Crystal  Symmetry  Method  Result
BaSrNdInSe5  Fmmm  ML-DFT (r2SCAN)  shear modulus 22.8 GPa
R-3m Ba2PCl(10-14) on Pnma ScAlO3(001)  -  ML-r²SCAN+rVV10 with HSE06 band edges  valence offset (film less substrate) 2.90 eV